ML-DFT (r2SCAN) gives Co<sub>10</sub>Dy<sub>3</sub>Mn<sub>2</sub>Rh (Pmm2) a heat of formation of -0.17 eV per atom.
ML-DFT (r2SCAN) predicts that the (10-1) surface of Y2C2Te (C2/m) has a work function φ of 3.15 eV.
ML-DFT (r2SCAN) predicts that the (010) surface of Ce2PtCu (Pmc21) has a work function φ of 2.68 eV.
ML-r²SCAN+U+rVV10 and HSE06 gives Cl<sub>3</sub>LiV (C2/m) an ε<sub>inf</sub> of 3.03.
ML-r²SCAN with HSE06 band edges gives a nitrogen dopant on an oxygen site in C<sub>14</sub>H<sub>14</sub>O<sub>2</sub>Se (Cc) (remark: further charges may be stable) a donor level (0/+) above E<sub>v</sub> of 0.01 eV.
ML-r²SCAN+rVV10 gives lead(111)/magnesium fluoride (100) (remark: this method failed a lab check) a work of separation of 0.21 J/m².
ML-hybrid DFT (HSE06) predicts that DyErAtIO2 (P4/nmm) (remark: without LO-TO splitting) has an ω<sub>max</sub>(Γ) of 565 cm^-1.
ML-DFT (r2SCAN) predicts that Mo<sub>6</sub>Nb<sub>7</sub>Ta<sub>7</sub>V (P-42m) has an estimated band gap E<sub>g</sub> of 0.00 eV.
ML-DFT (r2SCAN) predicts that Tb5Ge3O12N (P63/m) has a bulk elastic modulus of 134 GPa.
ML-r²SCAN+rVV10 with HSE06 band edges predicts that the iridium ditelluride–single-layer hafnium diselenide interface (remark: this method failed a lab check) has an electron barrier height of 0.30 eV.
ML-DFT (r2SCAN) predicts that a film of TiOs on indium arsenide (110) has an interfacial energy of 1.02 J/m².
ML-r²SCAN+rVV10 predicts that the nickel disilicide (110)–single-layer tin monosulfide interface has an unrelaxed work of separation W<sub>sep</sub> of 0.62 J/m².
ML-r²SCAN+rVV10 with HSE06 band edges gives Rh(111) on SiC(11−20) (4H structure) an electron barrier height of 1.76 eV.
ML-r²SCAN+rVV10 gives H<sub>14</sub>Li<sub>2</sub>O<sub>2</sub>SSe<sub>13</sub> (P2<sub>1</sub>) an effective mass of electrons of 1.80 m0.
ML-DFT (r2SCAN) gives Zr2Sc3GaRu3 (I4/mmm) (remark: without LO-TO splitting) an ω<sub>max</sub>(Γ) of 291 cm^-1.
ML-hybrid DFT (HSE06) gives a zinc dopant on a silver site in Ag<sub>3</sub>Al<sub>2</sub>GaSe<sub>6</sub> (P-1) (remark: further charges may be stable) a donor level (0/+) above E<sub>v</sub> of 1.93 eV.
ML-DFT (r2SCAN) predicts that HO<sub>5</sub>PPt (P-1) has an effective mass of electrons of 1.83 m0.
ML-r²SCAN+rVV10 predicts that amorphous Si95Al5 oxynitride with 14% N (remark: a learned potential made the glass) has a density ρ of 2.37 g/cm3.
ML-DFT (r2SCAN) gives Ba2Sc3Cd3In7Ag6 (Imm2) a Drude plasma frequency calculated with r2SCAN of 2.96 eV.
ML-DFT (r2SCAN) predicts that CsHf<sub>4</sub>NO<sub>7</sub> (Cm) has an ε<sub>inf</sub> of 3.94.
ML-DFT (r2SCAN) gives the crystalline vanadium carbide/a-Al<sub>2</sub>O<sub>3</sub> interface (remark: a learned potential made the glass; this method failed a lab check) an effective gate work function φ<sub>m</sub>,eff of 4.43 eV.
ML-DFT (r2SCAN) predicts that crystalline MoW on amorphous HfSiO4 (remark: a learned potential made the glass) has an unrelaxed work of separation of 1.66 J/m².
ML-DFT (r2SCAN) gives AsBiPt (P2<sub>1</sub>3) a heat of formation of -0.35 eV per atom.
ML-DFT (r2SCAN) gives a film of titanium disilicide on zinc oxide (10-10) an interfacial energy of -0.30 J/m².
ML-r²SCANh gives K<sub>2</sub>O<sub>6</sub>Rb<sub>3</sub>Re (C2/m) a heat of formation of -1.78 eV per atom.
ML-r²SCAN+rVV10 gives amorphous As94Al6 oxynitride with 15% N (remark: a learned potential made the glass) a Young's modulus (Y) of 50.9 GPa.
ML-r²SCAN+rVV10 predicts that Na2Sm4O7 (P-1) has an elastic shear modulus of 46.7 GPa.
ML-r²SCAN+rVV10 with HSE06 band edges predicts that molybdenum(110)/BaO-terminated barium zirconate (001) has an electron barrier height of 1.01 eV.
an ML model of a dielectric-dependent hybrid + SOC predicts that the junction between potassium metaantimonate and lead metastannate, pseudomorphic on LaScO<sub>3</sub>(001) (remark: this method failed a lab check) has a conduction-band offset (PbSnO<sub>3</sub> minus KSbO<sub>3</sub>) of 2.41 eV.
ML-DFT (r2SCAN) gives AsS<sub>2</sub>Y<sub>4</sub> (C2/m) an unscreened plasma frequency of 2.38 eV.
ML-r²SCAN+U+rVV10 gives FINi (Pmmn) a heat of formation of -1.11 eV per atom.
ML-r²SCAN+rVV10 with HSE06 band edges gives P21/m Nb2Se3(10-1) on P4/nmm BaHBr(001) (remark: this method failed a lab check) an electron barrier height of 2.52 eV.